crystal  symmetry  system  functional  remark  mid-gap defect formation energy in the most favourable chemical-potential limit [eV]
orthorhombic FeTe<sub>2</sub>  Pnnm  Si substitutional on Fe  an ML model of the study of a defect (r²SCAN, against HSE06's band edges)  further charges may be stable  1.5